Machine-learning estimates, not calculations

Q: What does ML-predicted r2SCAN give for Zr atom at an interstitial site carrying total charge +1 in ZnTe (zinc-blende)?
A: The migration barrier is 1.65 eV.

Q: What does ML-estimated HSE06 give for the C_B-V_B pair [0] in BAs (zinc-blende)?
A: The activation energy for migration is 3.72 eV.

Q: What does ML-HSE06 give for P migration by the interstitial mechanism in ZnO (P63mc) (wurtzite, charge +1)?
A: The long-range migration barrier is 1.08 eV.

Task: estimate the ML-predicted HSE06 result for C_i with charge 0 in In2O3 (Ia-3) (bixbyite).
Answer: diffusion barrier 2.24 eV

Task: estimate the ML-estimated r2SCAN result for interstitial S atoms [+2] in CaF2 (Fm-3m) (fluorite-type).
Answer: migration barrier 1.2 eV

Task: estimate the estimated HSE06 result for Ti interstitial, q = +1 in wurtzite GaN.
Answer: long-range migration barrier 1.95 eV

Q: What does surrogate r2SCAN give for Ni migration by the interstitial mechanism in SiGe (F-43m) (ordered zinc-blende, charge 0)?
A: The rate-limiting migration barrier is 0.5 eV.

Task: estimate the ML-predicted HSE06 result for Mo in interstitial configuration, q = +4 in HfSiO4 (I41/amd) (zircon-type).
Answer: migration enthalpy 1.16 eV